Surrogate-model predictions

estimated r2SCAN+rVV10 predicts that tetragonal ZnSnP2(101) with a hexagonal Ru(0001) overlayer (remark: this method failed a lab check: work of separation) has a work per unit area to separate the interface into two free surfaces of 2.7 J/m^2.
estimated r2SCAN+rVV10 predicts that Ccce AuSn4(001) on Cmcm CaPtO3(011) (remark: this method failed a lab check: work of separation) has a work per unit area to separate the interface into two free surfaces of 1.9 J/m^2.
estimated r2SCAN+rVV10 gives tetragonal FePt(101) with a B2 TiRe(110) overlayer a work per unit area to separate the interface into two free surfaces of 4.8 J/m^2.
estimated r2SCAN+rVV10 gives monoclinic Ba2Bi2O5(011) with a bcc Na(100) overlayer (remark: this method failed a lab check: work of separation) a work per unit area to separate the interface into two free surfaces of 0.9 J/m^2.
estimated r2SCAN+rVV10 gives orthorhombic GeAsSe(001) with a rhombohedral NdAlO3(01-12) overlayer a work per unit area to separate the interface into two free surfaces of 0.6 J/m^2.
estimated r2SCAN+rVV10 predicts that α-B6O(0001) with a D03 LaMg3(111) overlayer (remark: this method failed a lab check: work of separation) has a work per unit area to separate the interface into two free surfaces of 3.8 J/m^2.
estimated r2SCAN+rVV10 gives P6/mmm NbAu2(11-20) on R-3m GaGeTe(0001) (remark: this method failed a lab check: work of separation) a work per unit area to separate the interface into two free surfaces of 1 J/m^2.
estimated r2SCAN+rVV10 gives α-Th(100) with a tetragonal Fe2B(001) overlayer a work per unit area to separate the interface into two free surfaces of 4.4 J/m^2.
estimated r2SCAN+rVV10 gives rhombohedral RbDyS2(10-14) with an orthorhombic BaAg2(011) overlayer (remark: this method failed a lab check: work of separation) a work per unit area to separate the interface into two free surfaces of 0.9 J/m^2.
estimated r2SCAN+rVV10 gives cubic CuI(110) with a tetragonal Ba3In2O6(001) overlayer a work per unit area to separate the interface into two free surfaces of 0.5 J/m^2.
estimated r2SCAN+rVV10 gives tetragonal Ba3In2O6(001) with a rhombohedral Tl2O(0001) overlayer a work per unit area to separate the interface into two free surfaces of 0.4 J/m^2.
estimated r2SCAN+rVV10 gives a Ni(111)/In2O3(11−20) (corundum structure) stack (remark: this method failed a lab check: a work of adhesion's change between two substrates) a reversible work per unit area to separate the interface into two free surfaces of 1.8 J/m^2.
estimated r2SCAN+rVV10 gives B2 TiRe(110) with a tetragonal TiAl3(112) overlayer a work per unit area to separate the interface into two free surfaces of 4.8 J/m^2.
estimated r2SCAN+rVV10 predicts that orthorhombic ZrSi(111) with a monoclinic TiO(20-1) overlayer has a work per unit area to separate the interface into two free surfaces of 2.1 J/m^2.
estimated r2SCAN+rVV10 predicts that tetragonal InGaP2(112) [zincblende (110)] with a C40 TaGe2(10-10) overlayer (remark: this method failed a lab check: work of separation) has a work per unit area to separate the interface into two free surfaces of 1.6 J/m^2.
estimated r2SCAN+rVV10 predicts that ε-Cu15Si4(100) with a β-Mo2N(001) overlayer has a work per unit area to separate the interface into two free surfaces of 2.9 J/m^2.
estimated r2SCAN+rVV10 gives Immm V3B4(110) on I-4 Ni3P(110) a work per unit area to separate the interface into two free surfaces of 4.3 J/m^2.
estimated r2SCAN+rVV10 predicts that bcc Mo(100) with a tetragonal CrO2(110) overlayer has a work per unit area to separate the interface into two free surfaces of 3.3 J/m^2.
estimated r2SCAN+rVV10 predicts that NiAl(110) on TiO2-ended BaTiO3(001) (cubic perovskite structure) (remark: this method failed a lab check: a work of adhesion's change between two substrates) has a reversible work per unit area to separate the interface into two free surfaces of 1.6 J/m^2.
estimated r2SCAN+rVV10 predicts that a Ca(111)/B-terminated TaB2(0001) (aluminium diboride structure) stack (remark: this method has passed no lab check, and failed one on pairs that react) has a reversible work per unit area to separate the interface into two free surfaces of 3 J/m^2.
estimated r2SCAN+rVV10 predicts that a Ni(001)/Ta-terminated Ta2AlC(0001) (211 MAX structure) stack (remark: this method has passed no lab check, and failed one on pairs that react) has a reversible work per unit area to separate the interface into two free surfaces of 5.4 J/m^2.
estimated r2SCAN+rVV10 gives P63/mmc Ti(0001) on P-31m CaSb2O6(10-12) (remark: this method failed a lab check: work of separation) a work per unit area to separate the interface into two free surfaces of 5.6 J/m^2.
estimated r2SCAN+rVV10 predicts that bcc Cr(111) with an orthorhombic Nb5B6(010) overlayer has a work per unit area to separate the interface into two free surfaces of 4.1 J/m^2.
estimated r2SCAN+rVV10 predicts that hexagonal Co(10-10) with a fcc Au(100) overlayer has a work per unit area to separate the interface into two free surfaces of 3 J/m^2.
estimated r2SCAN+rVV10 gives orthorhombic FeSe2(101) with a cubic RbGeI3(100) overlayer a work per unit area to separate the interface into two free surfaces of 0.4 J/m^2.
estimated r2SCAN+rVV10 gives cubic Si(100) with a cubic CaF2(111) overlayer a work per unit area to separate the interface into two free surfaces of 0.6 J/m^2.
estimated r2SCAN+rVV10 gives a La(111)/Ta-terminated Ta2N(10−11) (ε-Fe2N structure) stack (remark: this method has passed no lab check, and failed one on pairs that react) a reversible work per unit area to separate the interface into two free surfaces of 3.3 J/m^2.
estimated r2SCAN+rVV10 predicts that CsCl-type LiTl(100) with a perovskite Ti3AlN(100) overlayer has a work per unit area to separate the interface into two free surfaces of 1.6 J/m^2.
estimated r2SCAN+rVV10 predicts that orthorhombic Ba2ZnAs2(010) with an orthorhombic V3B4(112) overlayer (remark: this method failed a lab check: work of separation) has a work per unit area to separate the interface into two free surfaces of 1.2 J/m^2.
estimated r2SCAN+rVV10 predicts that RuAl(110) on TiSi(210) (FeB structure) (remark: this method has passed no lab check, and failed one on pairs that react) has a reversible work per unit area to separate the interface into two free surfaces of 4 J/m^2.
estimated r2SCAN+rVV10 predicts that hexagonal AlB2(0001) with a cubic Nb3Sn(100) overlayer has a work per unit area to separate the interface into two free surfaces of 3.8 J/m^2.
estimated r2SCAN+rVV10 predicts that B1 NaI(100) with a trigonal IrGe4(10-11) overlayer (remark: this method failed a lab check: work of separation) has a work per unit area to separate the interface into two free surfaces of 0.4 J/m^2.